Approximate values from a learned model for possibly hypothetical materials (not simulated directly).

ZrN/GaAs (100) / ML-DFT (r2SCAN) / specific interface energy γ_i: 1.38 J/m^2
Au2Pb/c-BN (110) / ML-DFT (r2SCAN) / specific interface energy γ_i: 3.41 J/m^2
HfNi2Ga/InP (110) / ML-DFT (r2SCAN) / specific interface energy γ_i: 0.34 J/m^2
La3In on AlN(0001) / ML-DFT (r2SCAN) / specific interface energy γ_i: 1.11 J/m^2
WIr3/GaP (100) / ML-DFT (r2SCAN) / specific interface energy γ_i: 1.28 J/m^2
Be/GaSb (110) / ML-DFT (r2SCAN) / specific interface energy γ_i: 1.65 J/m^2
Ga/CdTe (110) / ML-DFT (r2SCAN) / specific interface energy γ_i: 0.56 J/m^2
Fe5Si3/Si (110), with segregated Be / ML-DFT (r2SCAN) / specific interface energy γ_i: 1.49 J/m^2
TaPt2/Si (111), with segregated Mg / ML-DFT (r2SCAN) / specific interface energy γ_i: 0.08 J/m^2
ScRh3/F-terminated diamond (100) / ML-DFT (r2SCAN) / specific interface energy γ_i: -2.36 J/m^2
LaNi3 on GaN(10-10) / ML-DFT (r2SCAN) / specific interface energy γ_i: 0.42 J/m^2
HfSi/CdS (000-1) / ML-DFT (r2SCAN) / specific interface energy γ_i: -0.25 J/m^2